Rough figures, taken from calculations and perturbed at random.

Note that the approximate r2SCAN meta-GGA migration barrier ΔEm in all three dimensions (upper limit) for migration of the C_O–V_O pair in α-quartz GeO2 (charge state -2) is about 3.54 eV.
Using approximate HSE06 hybrid DFT, we find that the transition level (-/+) above Ev for La on Sr's site next to Mg on Ti's site in tetragonal SrTiO3 (I4/mcm) (remark: sensitive to the host's soft mode; the perfect host can distort, which the reference lacks; the host may rearrange around La_Sr–Mg_Ti(+1)) is about 1.00 eV.
According to approximate r2SCAN+rVV10, the ideal work of separation for orthorhombic BiInO3(100) covered by cubic AlAs(110) equals about 2.32 J m-2.
For the phosphorus–gallium complex (PSi–GaSi) in α-quartz SiO2 (remark: the host may rearrange around Ga_Si–P_Si(-2)), the approximate HSE06 hybrid DFT metastable double acceptor level (2-/-) below Ec is about 1.45 eV.
The table lists the approximate r2SCAN meta-GGA migration barrier ΔEm in all three dimensions (upper limit) for migration of the In_Zr–V_Zr pair in monoclinic ZrO2 (charge state -5) (remark: The guest and the vacancy have formal charges of one sign, so they may repel, and be kept together only by the definition) as 3.9 eV.
Note that the approximate r2SCAN meta-GGA migration barrier ΔEm in all three dimensions (upper limit) for titanium hopping between interstitial positions in polar orthorhombic HfO2 (charge state +2, unpaired electrons: 2) (remark: r2SCAN's barrier changed by +0.40 eV from the smaller supercell to the larger, so it may not be converged in the cell's size; If the spin changes on the way, to 0 unpaired electrons, the barrier in r2SCAN could be as low as 2.57 eV) is 3.2 eV.
The barrier to long-range migration in three dimensions for indium hopping between interstitial positions in garnet Y3Al5O12 (charge state +3), according to approximate r2SCAN meta-GGA, is 1.5 eV.
The approximate r2SCAN meta-GGA Ea for diffusion for migration of the Ni_Ru–V_Ru pair in hcp Ru is 4.4 eV.
For a lutetium-on-hafnium substitution (LuHf) in HfO2 (Pca2_1) (remark: the host may rearrange around Lu_Hf(+1)), approximate PBE0 gives the donor level (0/+) above Ev as about 1.5 eV.
The short answer is that the approximate HSE06 hybrid DFT binding energy Eb (energy cost of separating the pair) for neutral pair from neutral constituents for N on O's site next to W on In's site in InGaZnO4 (P2/m, an ordered alloy) is about 1.63 eV.
